# A fitted model's guesses for possibly hypothetical materials (not calculations)

* Ce7ZnSb7Te22 in P21/m, tellurium monovacancy: ML-r²SCAN+rVV10 with HSE06 band edges (remark: further charges may be stable) transition level above valence band (0/-1) 0.59 eV
* Tm2GaAgTe5 in Cm, magnesium atom occupying a gallium lattice site: ML-r²SCAN+rVV10 with HSE06 band edges (remark: further charges may be stable; 4f levels left out) transition level above valence band (0/-1) 0.02 eV
* Y9Ga5S21 in R3, nitrogen atom occupying a sulfur lattice site: ML-DD-RSH-CAM (remark: further charges may be stable) transition level above valence band (0/-1) 0.86 eV
* Cu2SnSeS2 in P-1, Cu vacancy: ML-DFT-HSE06 (remark: further charges may be stable) transition level above valence band (0/-1) 0.05 eV
* GeSi2Te4S2 in I-42d, sulfur antisite on the germanium site: ML-DFT-HSE06 (remark: further charges may be stable) transition level above valence band (0/-1) 1.19 eV
* Sr3Co(ON)3 in P63/m, oxygen monovacancy: ML-r²SCAN with HSE06 band edges (remark: further charges may be stable) transition level above valence band (0/-1) 2.29 eV
* CsCaMg2SnBi3 in P21/c, carbon atom occupying a bismuth lattice site: ML-DFT-HSE06 (remark: further charges may be stable) transition level above valence band (0/-1) 0.03 eV
* CsHF2 in I4/mcm, H vacancy: ML-r²SCAN with HSE06 band edges (remark: further charges may be stable) transition level above valence band (0/-1) 3.49 eV
* SrSO4 in Pnma, N on O's site: ML-r²SCAN with HSE06 band edges (remark: further charges may be stable) transition level above valence band (0/-1) 2.73 eV
* AuIrS2 in P2/c, native sulfur interstitial: ML-DFT-HSE06 (remark: further charges may be stable) transition level above valence band (0/-1) 1.25 eV
* Cu2GaTiO4 in P-3m1, carbon atom occupying an oxygen lattice site: ML-DD-RSH-CAM (remark: further charges may be stable) transition level above valence band (0/-1) 1.38 eV
* YAgMo2O8 in I-4m2, Mo on Ag's site: ML-r²SCAN with HSE06 band edges (remark: further charges may be stable) transition level above valence band (0/-1) 3.29 eV
* LaCuO2 in P3m1, zinc atom occupying a copper lattice site: ML-PBE0 (remark: further charges may be stable) transition level above valence band (0/-1) 2.79 eV
* Ba3(BS3)P in P63/mmc, sulfur antisite on the phosphorus site: ML-DD-RSH-CAM (remark: further charges may be stable) transition level above valence band (0/-1) 2.39 eV
* Na3SbO3 in I-43m, carbon atom occupying an antimony lattice site: ML-r²SCAN with HSE06 band edges (remark: further charges may be stable) transition level above valence band (0/-1) 2.48 eV
* YSb7Te12 in C2/m, nitrogen atom occupying an antimony lattice site: ML-DFT-HSE06 (remark: further charges may be stable) transition level above valence band (0/-1) 0.15 eV